Surrogate-model predictions

Task: estimate the ML-r2SCAN+rVV10 result for Pnma Pt2Ge3(201) on R-3m Pt2Te3(0001).
Answer: work of separation 0.8 J/m²